# ML estimates for real and hypothetical materials (not first-principles results)

compound; symmetry; functional; plasma energy ħω_p [eV]
Sc-Pt-Cu compound Sc2Pt3Cu3; #47; ML-r²SCAN; 4.03
Mn-Ni-Al compound MnNiAl2; #123; ML-r²SCAN; 5.34